Machine-learning estimates, not calculations

{"compound": "3C-SiC", "system": "Ag on C's site next to P on Si's site", "method": "ML-predicted HSE06", "remark": "shallow levels aren't counted", "+1/0 charge-state transition energy above the VBM [eV]": 0.77}
{"compound": "diamond-cubic Ge", "space_group": "Fd-3m", "system": "complex of tellurium replacing a germanium atom and a nickel interstitial", "method": "ML-predicted HSE06", "energy gain upon Te_Ge(+2) + Ni_i(0) + e⁻ → Te_Ge–Ni_i(+1) [eV]": -0.01}
{"compound": "theta-Al2O3", "system": "As at a site normally held by Al immediately neighbouring a single N atom replacing O", "method": "ML-estimated HSE06", "association energy for As_Al(+2) + N_O(0) → As_Al–N_O(+2) [eV]": 0.58}
{"compound": "2H-MoS2", "space_group": "P63/mmc", "system": "La_Mo-N_S complex", "method": "ML-predicted HSE06", "association energy for La_Mo(0) + N_S(0) → La_Mo–N_S(0) [eV]": 1.03}
{"compound": "zinc-blende GaP", "system": "nearest-neighbor pair of a Li interstitial and C replacing a Ga atom", "method": "estimated HSE06", "remark": "shallow levels aren't counted", "+2/0 transition level relative to the CBM (downward) [eV]": 1.17}
{"compound": "rhombohedral LaAlO3", "system": "substitutional scandium on the aluminum sublattice beside chlorine at an oxygen site", "method": "surrogate HSE06", "binding energy at E_F = mid-gap [eV]": 0.15}
{"compound": "Hf0.5Zr0.5O2 in hafnia's polar orthorhombic form, with Hf and Zr in alternate (001) planes", "system": "C_i-Cu_i pair", "method": "ML-estimated HSE06", "remark": "shallow levels aren't counted", "(+5/+1) level measured from the valence band maximum [eV]": 2.87}
{"compound": "wurtzite AlN", "system": "Sn on Al's site next to interstitial H", "method": "ML-estimated HSE06", "remark": "shallow levels aren't counted", "transition level above valence band (0/-2) [eV]": 5.11}
{"compound": "bixbyite In2O3", "space_group": "Ia-3", "system": "Se replacing an O atom next to an extra, interstitial Be atom", "method": "estimated HSE06", "remark": "shallow levels aren't counted", "transition level for +6/+4 relative to the VBM [eV]": 0.18}
{"compound": "zinc-blende InP", "system": "defect pair of gallium replacing phosphorus and vanadium in an interstitial position", "method": "surrogate HSE06 hybrid DFT", "remark": "shallow levels aren't counted", "(3+/2+) CTL below the CBM [eV]": 1.29}
{"compound": "α-quartz SiO2", "system": "interstitial C and one As atom in place of a host Si atom side by side", "method": "ML-predicted HSE06", "remark": "shallow levels aren't counted", "0/-1 charge-state transition energy above the VBM [eV]": 4.82}
{"compound": "InGaZnO4", "space_group": "P2/m", "system": "nearest-neighbor pair of Se at an O site and Mg substituting for Ga, an ordered alloy", "method": "estimated HSE06", "remark": "shallow levels aren't counted", "+3/+1 ionization level above the VBM [eV]": 0.81}
{"compound": "HfSiO4", "space_group": "I41/amd", "system": "migration of interstitial platinum, zircon-type, charge +1", "method": "estimated r2SCAN", "kinetic barrier to long-range diffusion [eV]": 0.8}
{"compound": "diamond cubic Si", "space_group": "Fd-3m", "system": "complex of a single Na interstitial and a single As atom replacing Si at nearest-neighbour separation", "method": "ML-HSE06", "remark": "shallow levels aren't counted", "+2/0 ionization level above the VBM [eV]": 0.87}
{"compound": "cubic Y2O3", "space_group": "Ia-3", "system": "nearest-neighbor pair of a S atom occupying an O site and P on the Y site", "method": "ML-HSE06", "binding energy in the neutral charge state [eV]": 1.38}
{"compound": "monoclinic HfO2", "system": "F interstitial paired with P substituting for O at nearest-neighbour distance", "method": "surrogate HSE06", "binding energy (Fermi level at the conduction band's bottom) [eV]": 0.25}
{"compound": "monoclinic Ga2O3", "system": "Ti_Ga-F_i pair", "method": "surrogate HSE06", "remark": "shallow levels aren't counted", "location of ε(+1/0) above the valence band edge [eV]": 0.78}
{"compound": "CdTe", "system": "Mn_i in charge state +2, zinc-blende", "method": "ML-r2SCAN", "hopping barrier for long-range diffusion [eV]": 0.56}
{"compound": "AsGa", "system": "pair made of a lithium substitutional on gallium and interstitial vanadium", "method": "surrogate hybrid DFT (HSE06)", "E_b (energy cost of separating the pair) for Li_Ga′′ + vanadium_i^{••} ⇌ (Li_Ga–vanadium_i)^{×} [eV]": 1.72}
{"compound": "fluorite CaF2", "system": "B on Ca's site next to a vacancy of Ca", "method": "ML-predicted HSE06", "remark": "shallow levels aren't counted", "transition level above valence band (-1/-3) [eV]": 8.31}
{"compound": "rock-salt ZrN", "system": "Nb_Zr + V_Zr complex", "method": "surrogate r2SCAN", "migration enthalpy [eV]": 4.43}
{"compound": "cuprite Cu2O", "system": "In_Cu-Si_Cu pair", "method": "ML-estimated HSE06", "binding energy (positive if they attract) (between neutral defects) [eV]": 0.3}
{"compound": "diamond", "system": "complex of a N_C substitution and a Cl atom at an interstitial site", "method": "ML-predicted HSE06", "binding energy at E_F = the conduction band's bottom [eV]": 2.23}
{"compound": "hexagonal GaN", "system": "one Se atom in place of a host N atom paired with one Be atom in an interstitial position at nearest-neighbour distance", "method": "surrogate HSE06", "complex binding energy, Se_N(+1) + Be_i(+2) → Se_N–Be_i(+3) [eV]": -1.03}